# Predictions of a model fitted to DFT for real and hypothetical materials (not first-principles results)

Calculations on orthorhombic Cu₂Zn₅Ca₂Sr₂F₂₄ in P2₁2₁2₁, #19 with ML-DFT (r2SCAN) (remark: without LO-TO splitting) yield a highest zone-center phonon of 565 cm-1. Calculations on amorphous P₀.₇Lu₀.₃O₁.₆N₀.₄ on a GaN substrate with ML-r2SCAN with hybrid band edges (remark: a learned potential made the glass; this method failed a lab check) yield an electron barrier of 3.77 eV. With ML-DFT (r2SCAN), we obtain for the (101̄2) surface of hexagonal Zr₅Ge₃Bi in P6₃/mcm, #193 a work function of 3.68 eV. Calculations on orthorhombic ZnHf₃N in Cmcm, #63 with ML-r2SCAN+rVV10 yield a formation energy of -1.01 eV/atom. With ML-DFT (r2SCAN), we obtain for orthorhombic PtIr₅Ba₂ in Amm2, #38 a plasma frequency of 3.09 eV. Calculations on orthorhombic Ag₃La₂Ca₃Sr₃Ba in Imm2, #44 with ML-r2SCAN, quasi-harmonic to first order yield a mean linear thermal expansion at 300 K by r2SCAN of 17.0 10⁻⁶/K. Calculations on amorphous Sb57Zr33Mg10 oxide with ML-DFT (r2SCAN) (remark: a learned potential made the glass) yield a static dielectric constant of 16.0. With ML-DFT (r2SCAN), we obtain for the (11-20) surface of HfZrGa in P63/mmc a surface energy of 1.78 J/m2.